Estimates for ideal, clean interfaces

{"formula": "Ag(110) (Fm-3m) on a Sb2Te2Se(0001) (R-3m) substrate", "xc": "ML-estimated r2SCAN+rVV10", "remark": "this method failed a lab check: work of separation", "work of separation [J/m²]": 0.8}
{"formula": "CdZnTe2(100) (P-4m2) [zincblende (110)] on a ZnSnSb2(110) (I-42d) substrate", "xc": "ML-estimated r2SCAN+rVV10", "work of separation [J/m²]": 1}
{"formula": "Pd(001) on top of TaN-terminated Ta2N(−12−11)", "xc": "ML-estimated r2SCAN+rVV10", "remark": "this method has passed no lab check, and failed one on pairs that react", "work of separation [J/m²]": 4.6}
{"formula": "Ni2Si(001) (Pnma) on a Pt2B(0001) (P63/mmc) substrate", "xc": "ML-estimated r2SCAN+rVV10", "work of separation [J/m²]": 4}
{"formula": "P-3m1 PtTe2(0001) on P63/mmc K3Sb(0001)", "xc": "ML-estimated r2SCAN+rVV10", "remark": "this method failed a lab check: work of separation", "work of separation [J/m²]": 0.5}
{"formula": "ScSi(111) (Cmcm) on a HfB2(0001) (P6/mmm) substrate", "xc": "ML-estimated r2SCAN+rVV10", "work of separation [J/m²]": 3.8}
{"formula": "Ba3Nb2O8(01-12) (R-3m) on a LiO(10-10) (P63/mmc) substrate", "xc": "ML-estimated r2SCAN+rVV10", "work of separation [J/m²]": 1}
{"formula": "CuAlS2(110) (I-42d) on a Sc4C3(110) (I-43d) substrate", "xc": "ML-estimated r2SCAN+rVV10", "work of separation [J/m²]": 2.4}
{"formula": "Hf(0001) (P63/mmc) on a Pd(111) (Fm-3m) substrate", "xc": "ML-estimated r2SCAN+rVV10", "work of separation [J/m²]": 5.5}
{"formula": "Fm-3m Ag(100) on C2/m In2Ge2O7(010)", "xc": "ML-estimated r2SCAN+rVV10", "remark": "this method failed a lab check: work of separation", "work of separation [J/m²]": 1.3}
{"formula": "Pm-3m HoTl(111) on Fm-3m YSb(100)", "xc": "ML-estimated r2SCAN+rVV10", "work of separation [J/m²]": 1.3}
{"formula": "ZrSi2(021) (Cmcm) on a TiAlN2(001) (P4/mmm) [rock salt (100)] substrate", "xc": "ML-estimated r2SCAN+rVV10", "work of separation [J/m²]": 2.1}
{"formula": "Mo2N(100) (I41/amd) on a V2AlC(0001) (P63/mmc) substrate", "xc": "ML-estimated r2SCAN+rVV10", "work of separation [J/m²]": 5}
{"formula": "Na(110) on top of Ga-terminated Ti2GaC(0001)", "xc": "ML-estimated r2SCAN+rVV10", "remark": "this method has passed no lab check, and failed one on pairs that react", "work of separation [J/m²]": 1.3}
{"formula": "ScGe(010) (Cmcm) on a Cu3NbSe4(110) (P-43m) substrate", "xc": "ML-estimated r2SCAN+rVV10", "remark": "this method failed a lab check: work of separation", "work of separation [J/m²]": 1}
{"formula": "F-43m AgI(110) on I-42d CuGaSe2(110)", "xc": "ML-estimated r2SCAN+rVV10", "work of separation [J/m²]": 0.3}
{"formula": "Ni(111) on top of NiSi(210)", "xc": "ML-estimated r2SCAN+rVV10", "remark": "this method has passed no lab check, and failed one on pairs that react", "work of separation [J/m²]": 3.8}
{"formula": "Ti3Al(10-10) (P63/mmc) on a ZrH2(101) (I4/mmm) substrate", "xc": "ML-estimated r2SCAN+rVV10", "work of separation [J/m²]": 3}
{"formula": "ZrPtGe(100) (Pnma) on a Mo(100) (Im-3m) substrate", "xc": "ML-estimated r2SCAN+rVV10", "work of separation [J/m²]": 4}
{"formula": "ZrIr3(110) (Pm-3m) on a NbRh3(110) (Pm-3m) substrate", "xc": "ML-estimated r2SCAN+rVV10", "work of separation [J/m²]": 7.3}
{"formula": "Cmcm ScGe2(010) on P4/mbm Mo3B2(100)", "xc": "ML-estimated r2SCAN+rVV10", "work of separation [J/m²]": 4.1}
{"formula": "Pnma NiSi(011) on Pmmn Cu3Al(001)", "xc": "ML-estimated r2SCAN+rVV10", "work of separation [J/m²]": 2.8}
{"formula": "SrSe(100) (Fm-3m) on a Bi2GeTe4(0001) (R-3m) substrate", "xc": "ML-estimated r2SCAN+rVV10", "work of separation [J/m²]": 0.3}
{"formula": "Pm-3m ZrRu(110) on I4/mmm VNi3(101)", "xc": "ML-estimated r2SCAN+rVV10", "work of separation [J/m²]": 4.5}